Estimates for ideal, clean interfaces

orthorhombic YScO₃(001) grown on rhombohedral NaLuS₂(10-14) | estimated r2SCAN+rVV10 | work of separation W_sep 1.1 J/m^2